A fitted model's guesses for materials that may not exist (not first-principles results)

Compound	Symmetry	System	Method	Remark	Result
CoCrAl2	#139	-	ML-r2SCAN meta-GGA	-	predicted band-gap energy 0.0 eV
Ce4Zr3Ti9C8N8	#166	-	ML-r2SCAN meta-GGA	-	compression modulus 222 GPa
Cs2VZn2BO7	#2	-	ML-r2SCAN meta-GGA	-	modulus of elasticity in shear 17 GPa
LaMgPd2	#59	magnesium–palladium anti-site defect pair, charge: 0	ML-r2SCAN meta-GGA	-	E_f (close antisite pair) 1.0 eV
NaPtAsO6	P-31c	-	ML-r2SCAN meta-GGA	-	formation enthalpy -1.0 eV atom⁻¹
Al2TePd6Rh3	#65	-	ML-r2SCAN meta-GGA	-	average linear thermal expansivity at T = 300 K 12 ppm/°C
HfCO4	#12	(001) facet	an ML model of the study of adsorption in HSE06 (starting from r²SCAN's structures)	-	ΔE_F* (HSE06) 2.2 eV
CdAl3GeN5	#20	-	ML-r2SCAN meta-GGA	-	r2SCAN electronic dielectric constant 4.9
SeO2F2	#14	-	ML-r²SCAN+rVV10, quasi-harmonic to first order	-	mean linear thermal expansion coefficient at 300 K from r2SCAN 29 ppm/°C
MoPd8	#139	(301) facet	ML-r2SCAN meta-GGA	-	work function Φ 5.0 eV
MgAl2SiN4	#121	antisite magnesium on the aluminum sublattice (MgAl)	ML-HSE06 hybrid DFT	further charges may be stable	transition level ε(1-/0) measured from the VBM 0.8 eV
MnWO3	#148	-	ML-r²SCAN+U and HSE06	-	static dielectric constant ε0 21